At the ML model of a dielectric-dependent hybrid + SOC level, NaTaO3/LaScO3 on Ba0.5Sr0.5TiO3(001) (remark: this method failed a lab check) shows a VBO (NaTaO3 relative to LaScO3) of -0.2 eV.